Surrogate-model predictions for known or invented materials

crystal & space group & functional & ν$_{d}$ \\
\hline
Rb$_{2}$USeCl$_{5}$ & I4mm & ML-r²SCAN+U shifted to the HSE06 gap & 10.2 \\
ZrSi$_{2}$N$_{4}$ & P2$_{1}$/c & ML-r²SCAN shifted to the HSE06 gap & 23.8 \\
BaAl$_{5}$H$_{17}$ & Pba2 & ML-r²SCAN shifted to the HSE06 gap & 26.5 \\
Ag$_{5}$Y$_{3}$H$_{14}$ & P4/mnc & ML-r²SCAN+U shifted to the HSE06 gap & 9.9 \\
KIn(SeO$_{3}$)$_{2}$ & P3$_{2}$21 & ML-r²SCAN shifted to the HSE06 gap & 38.5 \\
BaCuGaF$_{6}$ & C2 & ML-r²SCAN shifted to the HSE06 gap+SOC & 43.7 \\
CaNbWO$_{6}$ & I$\bar{4}$3m & ML-r²SCAN+U shifted to the HSE06 gap & 12.7 \\
BaAl2Se4 & Ama2 & ML-r²SCAN shifted to the HSE06 gap & 18.5 \\
TlCeSc$_{2}$Br$_{6}$ & R3 & ML-r²SCAN+U shifted to the HSE06 gap & 21.0 \\
C13H13Al3O3Te & Cc & ML-r²SCAN+rVV10 shifted to the HSE06 gap & 19.2 \\
Rb4Be3Mo2Se3O28 & Pmn21 & ML-r²SCAN shifted to the HSE06 gap & 35.5 \\
erbium cobaltate perovskite & - & ML-r²SCAN shifted to the HSE06 gap & 12.9 \\